# ML estimates for real and hypothetical materials (not calculations)

Ag4AuCa (P-6m2, #187), (21-31)-oriented surface by ML-r²SCAN => surface energy 0.92 J/m2
N2ScZr2 (Immm, #71), (011)-oriented surface by ML-r²SCAN => surface energy 1.98 J/m2
ordered K2Ba0.5Ca0.5MgBi2 (Cm, #8), (010)-oriented surface by ML-r2SCAN+rVV10 => surface energy 0.52 J/m2
Al6Ba5O14 (Cmc21, #36), (110)-oriented surface by ML-r²SCAN => surface energy 0.99 J/m2